ML estimates for possibly hypothetical materials:

When a palladium-on-potassium antisite defect in orthorhombic KNaPd3O4 (Cmc21) is calculated with ML-HSE06 (remark: further charges may be stable), the transition level above valence band (+1/0) is 0.51 eV.
We ran ML-r2SCAN with HSE06 band edges on Co on Al's site in SrLa2Al2O7 (I4/mmm) (remark: further charges may be stable) and found that its transition level above valence band (+1/0) is 1.12 eV.